monoclinic Ac2SnBr8 in No. 8 / ML-r²SCAN+rVV10 / hole mass: 2.19 m_e
SrHfO3/LaScO3 on PbHf0.75Ti0.25O3(001) / an ML model of a dielectric-dependent hybrid with spin–orbit coupling (remark: this method failed a lab check) / hole barrier from the first layer into the second: -0.52 eV
rhombohedral potassium hexafluoroaluminate(11-20) in No. 167 / ML-r²SCAN / adsorption energy of CO by r2SCAN: -0.30 eV
rhombohedral NaGeO(OH)3 in No. 148 / ML-r²SCAN / electronic permittivity: 2.49
two-layer TaOsTe4 slab / ML-r²SCAN+rVV10 (remark: this method failed a lab check) / work of separation: 0.364 J/m²
orthorhombic Sc2Ti17Ni2Sn3 in No. 36 / ML-r²SCAN / predicted band gap: 0.00 eV
rhombohedral HgSnSe in No. 160 / ML-r²SCAN+rVV10 / shear modulus: 7.2 GPa
orthorhombic Ca5Si2N6 in No. 19, neutral N vacancy defect (VN), N-rich / ML-r²SCAN / formation energy: 3.85 eV
α-PdSn2, neutral Sn vacancy defect (VSn), Sn-rich / ML-r²SCAN / formation energy: 0.65 eV
cubic Ir(100) deposited on B1 KI(100) / ML-r²SCAN+rVV10 (remark: this method failed a lab check) / work of separation: 0.78 J/m²
cubic CsMg4Mn6O15(321) in No. 229 / ML-r²SCAN / surface energy: 1.20 J/m2
ZrIr3 on 3C-SiC(110) / ML-r²SCAN / interface energy: 1.94 J/m²
monoclinic ordered TiTe0.5Se1.5 in No. 12, neutral Se vacancy defect (VSe), Se-rich / ML-r²SCAN+rVV10 / formation energy: 2.40 eV
hexagonal PtVO4 in No. 186 / ML-r²SCAN / hole mass: 3.6 m_e
amorphous Al67B25Se8 oxide / ML-r²SCAN (remark: a learned potential made the glass) / static dielectric constant: 7.30
cubic MgIr7 in No. 225 / ML-r²SCAN / predicted band gap: 0.00 eV
tetragonal Pm3Nb2Ga6(100) in No. 139 / ML-r²SCAN / work function: 3.78 eV
tetragonal YRhSi in No. 129 / ML-r²SCAN / shear modulus: 68 GPa
monoclinic SrGeSe3(201) in No. 12, from the bulk band edges / ML-r²SCAN+rVV10 / ionization energy: 5.64 eV
a-Al0.6Si0.4O1.7/InSb interface / ML-r²SCAN with hybrid band edges (remark: a learned potential made the glass; this method failed a lab check) / electron barrier: 4.18 eV
cubic Mn3Co3SnB9 in No. 225 / ML-r²SCAN (remark: without LO-TO splitting) / highest zone-center phonon frequency: 911 cm-1
amorphous Sn0.37In0.35Hf0.18Al0.1O1.78 / ML-r²SCAN+rVV10 (remark: a learned potential made the glass) / density: 6.98 g/cm³
tetragonal HoNaTe2 in No. 113 / ML-r²SCAN and r²SCAN+rVV10 / electronic permittivity: 7.03
β-AlGaO3/β-AlIn0.25Ga0.75O3 interface grown on β-Al0.5Ga1.5O3(−201) / an ML model of a dielectric-dependent hybrid with spin–orbit coupling (remark: this method failed a lab check) / hole barrier from the first layer into the second: -0.19 eV
hexagonal Zr6TiAs2(11-21) in No. 189 / ML-RPBE / adsorption energy of S by RPBE: -3.67 eV
rhombohedral RbErTe2 in No. 166 / ML-r²SCAN / electronic permittivity by r2SCAN: 5.76
AlVO4 in Cmcm, (130) surface / ML-r²SCAN / ionization energy: 7.99 eV
tetragonal V3WRh2 in No. 123 / ML-r²SCAN / formation energy: -0.26 eV/atom
triclinic Y5ZnSn3 in No. 2 / ML-r²SCAN / formation energy: -0.75 eV/atom
SnS2 monolayer/TiS2 interface / ML-r²SCAN+rVV10 with HSE06 band edges (remark: this method failed a lab check) / electron barrier: 0.89 eV
orthorhombic ZrTi2(110) in No. 71 / ML-RPBE / adsorption energy of CO by RPBE: -3.15 eV
amorphous Fe0.78P0.16N0.06 / ML-r²SCAN (remark: a learned potential made the glass; the modulus is about 15% above a fully relaxed glass's) / Young's modulus: 147 GPa